These calculated values have been blurred a little, so none is exact.

The band offset shift (In0.5Al0.5P − In0.5Ga0.5P) obtained with approximate r2SCAN meta-GGA for Bi in place of P at the interface of In0.5Al0.5P on In0.5Ga0.5P(001) (0.78×10¹⁴ per cm²) is about 0.0 eV.
For reference, the approximate r2SCAN meta-GGA band offset shift (In0.5Ga0.5P − GaAs) for interfacial Sb occupying As or P lattice sites in the In0.5Ga0.5P/GaAs(001) heterostructure (sheet concentration of 0.78×10¹⁴ atoms/cm²) is about -0.01 eV.
When interfacial Fe occupying Al or Ga lattice sites in the Al0.25Ga0.75As/GaAs(001) heterostructure (sheet concentration of 1.56×10¹⁴ atoms/cm²) is treated with approximate HSE06 hybrid DFT, the band offset shift (Al0.25Ga0.75As − GaAs) is about -0.01 eV.
In approximate r2SCAN meta-GGA, the band offset shift (In0.5Al0.5As − In0.5Ga0.5As) associated with the P-on-As substitutional defect at the interface of In0.5Al0.5As on (001)-oriented In0.5Ga0.5As (sheet concentration of 0.72×10¹⁴ atoms/cm²) is about 0.03 eV.
Method: approximate HSE06 hybrid DFT; property: change in the band offsets of GaAs relative to Ge; structure: O as an interstitial at the interface of GaAs on Ge(110) (1.46×10¹⁴ per cm²); value: 0.04 eV.
Result for interfacial B occupying Al or Ga lattice sites in the AlAs/GaAs(001) heterostructure (sheet concentration of 1.56×10¹⁴ atoms/cm²), approximate r2SCAN meta-GGA level, band offset shift (AlAs − GaAs): 0.0 eV.
Entry for interstitial O at the Ge/Si(111) interface (sheet concentration of 1.95×10¹⁴ atoms/cm²): approximate HSE06 hybrid DFT band offset shift (Ge − Si) = -0.04 eV.
Based on approximate HSE06 hybrid DFT, the change in the band offsets of Si0.5Ge0.5 relative to Si for the Si0.5Ge0.5/Si(110) heterostructure with an interfacial Ge or Si atom replaced by Pb (sheet concentration of 1.19×10¹⁴ atoms/cm²) (remark: the alloy is an ordered stand-in) is estimated at about -0.02 eV.
In the case of interfacial Sc occupying Ga or In lattice sites in the In0.25Ga0.75As/GaAs(001) heterostructure (sheet concentration of 1.56×10¹⁴ atoms/cm²), the band offset shift (In0.25Ga0.75As − GaAs) from approximate r2SCAN meta-GGA is about 0.02 eV.
According to approximate r2SCAN meta-GGA, the band offset shift (Ge − Si) for Sn in place of Ge or Si at the interface of Ge on Si(111) (0.65×10¹⁴ per cm²) equals 0.02 eV.
For reference, the approximate r2SCAN meta-GGA band offset shift (Al0.25Ga0.75N − GaN) for Sc in place of Al or Ga at the interface of Al0.25Ga0.75N on GaN(0001) (2.85×10¹⁴ per cm²) is about 0.01 eV.
With approximate HSE06 hybrid DFT, the band offset shift (Ge − Si) for Ge on (001) Si with Sn substitution for either Ge or Si at the interface (sheet concentration of 1.69×10¹⁴ atoms/cm²) is -0.03 eV.
